Machine-learning estimates for possibly hypothetical materials (not first-principles results):

With ML-r²SCAN, we obtain for Zr2Pt2Cu in C2/m a current spin polarisation P of 3 %.
Calculations on Nb₃Co₄Ti in No. 123 with ML-r²SCAN yield a mean imaginary part of the interband dielectric function from 800 to 2500 nm of 27.
With ML-r2SCAN+U, we obtain for FrCoF3 in C2/m a spin-wave bandwidth of 17 meV.
Calculations on Ni5SnAs2 in Cmcm with ML-r²SCAN yield a root-mean-square Fermi velocity of 3.3 ×10⁵ m/s.
With ML-r2SCAN+U shifted to the HSE06 gap, we obtain for Cr₈Hf₇WF₄₈ in No. 139 a birefringence at 589 nm of 0.021.
Calculations on non-crystalline Si-doped B₂O₃ (12 cation % Si) with ML-r2SCAN+rVV10 (remark: a learned potential made the glass) yield a cation coordination number (mean) of 3.4.
Calculations on ZrTiIr in No. 107 with ML-r²SCAN yield an interband ε2 at 1.5 eV of 33.
With ML-r2SCAN+rVV10, we obtain for AgIF₆ in No. 4 a cohesive energy of 2.8 eV per atom.
Calculations on Y2MgO4 in Fd-3m with ML-r²SCAN yield a mass per unit volume of 4.4 g/cm3.
Calculations on Mg₃Rh₂Ag in No. 123 with ML-r²SCAN yield a plasmonic figure of merit −ε′/ε″ at 633 nm of 0.7.
With ML-r2SCAN+rVV10, we obtain for non-crystalline Al-Hf-O (cation ratio Al:Hf = 59:41) (remark: a learned potential made the glass) a bond length averaged over all bonds of 1.96 Å.
Calculations on MgAs₅ in No. 11 with ML-r²SCAN yield a R(450 nm) of 43 %.